Estimated by a model fitted to DFT

We ran ML-HSE06 on the P_Zr-Y_Hf complex in HfZrO4 in Pc (an ordered alloy) and found that its fixed-charge binding energy (q = +1) is 0.65 eV. When the O-on-C substitution directly beside an interstitial Na atom in C in Fd-3m is calculated with ML-estimated HSE06, the reaction energy gain for O_C(+1) + Na_i(+1) → O_C–Na_i(+2) is -0.11 eV. We ran ML-predicted HSE06 on a complex of Al replacing an In atom and C in place of one In atom in bixbyite In2O3 and found that its binding energy (positive if they attract) (Al_In(+1) + C_In(+2) → Al_In–C_In(+3)) is 0.47 eV. When the F_O-Li_i complex in m-HfO2 is calculated with ML-estimated HSE06 (remark: shallow levels aren't counted), the thermodynamic +2/0 level above the valence band is 5.02 eV. When one B atom in place of a host Mg atom next to the In_Mg substitutional defect in rock-salt MgO is calculated with surrogate HSE06 (remark: shallow levels aren't counted), the transition level above valence band (0/-1) is 6.15 eV. We ran ML-estimated HSE06 on a Be_i interstitial beside a vacant N site in hexagonal GaN and found that its binding energy when E_F lies at the conduction band's bottom is 2.68 eV. When Ni substituting for Ga paired with a Fe interstitial in β-Ga2O3 in C2/m is calculated with ML-predicted HSE06, the binding energy for Ni_Ga(0) + Fe_i(+2) → Ni_Ga–Fe_i(+2) is 0.37 eV. We ran estimated HSE06 on a chlorine atom occupying a carbon site next to an iron atom at an interstitial site in 4H-SiC in P63mc and found that its complex binding energy for total charge +1 is 0.87 eV. When substitutional Sn on the Ga sublattice next to W on the Ga site in zinc-blende GaAs is calculated with surrogate HSE06 (remark: shallow levels aren't counted), the +1/0 thermodynamic level (from VBM) is 1.03 eV. We ran estimated HSE06 on Fe on Al's site next to In on Al's site in α-Al2O3 (remark: shallow levels aren't counted) and found that its energy of the 0/-1 transition above the valence band top is 4.22 eV. We ran ML-predicted HSE06 on a single S atom replacing O in the first coordination shell of Hf substituting for Zr in monoclinic ZrO2 and found that its binding energy (positive if they attract) (Hf_Zr(0) + S_O(+2) → Hf_Zr–S_O(+2)) is -0.03 eV. We ran ML-HSE06 on substitutional B on the Al site as a nearest neighbour of one N atom in place of a host Al atom in wurtzite AlN and found that its fixed-charge binding energy (q = -4) is 0.98 eV. We ran surrogate HSE06 on the Co_Si-N_Si pair in diamond cubic Si and found that its neutral binding energy is 1.51 eV. When Li on Ge's site next to interstitial Ni in rutile GeO2 is calculated with estimated HSE06, the neutral complex dissociation energy is 5.88 eV. We ran estimated HSE06 on the N vacancy next to interstitial Be in orthorhombic Si2N2O (remark: shallow levels aren't counted) and found that its CBM-referenced depth of ε(+1/0) is 1.71 eV.